Estimates for ideal, clean interfaces

[ML-predicted r2SCAN+rVV10] hexagonal Hf5Ge3(10-10)/cubic PtP2(110) interface (remark: this method failed a lab check: work of separation): work of separation per unit area = 3.7 J/m²
[ML-predicted r2SCAN+rVV10] rhombohedral CsICl2(10-11)/cubic ScNiBi(110) interface: work of separation per unit area = 2 J/m²
[ML-predicted r2SCAN+rVV10] cubic ZrRh3(110)/cubic Na2Se(110) interface (remark: this method failed a lab check: work of separation): work of separation per unit area = 1.4 J/m²
[ML-predicted r2SCAN+rVV10] tetragonal Zr2Ni(110)/4H SiC(10-10) interface (remark: this method failed a lab check: work of separation): work of separation per unit area = 4.1 J/m²